A dilute Mg solute in Ta [Im-3m] was studied in ML-DFT-r2SCAN, where its heat of solution from its element equals 1.2 eV.
A dilute Ti dopant in Mo [Pm-3n] was studied in ML-DFT-r2SCAN, where its heat of solution from its element equals -0.6 eV.
A dilute In solute in Ti [P6/mmm] was studied in ML-DFT-r2SCAN, where its heat of solution from its element equals -0.6 eV.
Within ML-DFT-r2SCAN, a dilute As dopant in Pd is found to have a heat of solution from its element of -1.0 eV.
Within ML-DFT-r2SCAN, a dilute Si dopant in Au is found to have a heat of solution from its element of 1.0 eV.
A dilute Ni dopant in Al was studied in ML-DFT-r2SCAN, where its heat of solution from its element equals -0.9 eV.
A dilute Ba dopant in Pt was studied in ML-DFT-r2SCAN, where its heat of solution from its element equals 1.4 eV.